Surrogate-model predictions

surrogate r2SCAN predicts that Ti on the Zn site paired with a Zn vacancy in charge state -2 in ZnTe (F-43m) (zinc-blende) has a migration energy of 1.41 eV.
surrogate r2SCAN predicts that Cr_Si–V_Si pair in the +3 charge state in SiC (3C) has a hopping barrier for long-range diffusion of 6.07 eV.
ML-estimated HSE06 predicts that iodine migration by the interstitial mechanism in Sc2O3 (Ia-3) (bixbyite, charge +1) has an energy barrier for diffusion (excluding formation) of 1.58 eV.
estimated r2SCAN predicts that the 0 state of vacancy-assisted Ti on B sites (with V_B) in zinc-blende BAs has an energy barrier for diffusion (excluding formation) of 3.99 eV.